| compound | space group | method | result |
|---|---|---|---|
| V2Nb3Si3 (vanadium niobium silicide) | Pmmm | ML-DFT-r2SCAN | ΘD 561 K |
| C16H16ClNbO3 | P2_1 | ML-r2SCAN+rVV10 shifted to the HSE06 gap | long-wavelength Δn 0.115 |
| Zr-Pt-Pd compound Zr4PtPd3 | Pmm2 | ML-DFT-r2SCAN | mean imaginary part of the interband dielectric function from 800 to 2500 nm 41.6 |
| Zn2In2Si2IrO11 | P-1 | ML-DFT-r2SCAN | phonon free energy Fph(600 K) -32 meV per atom |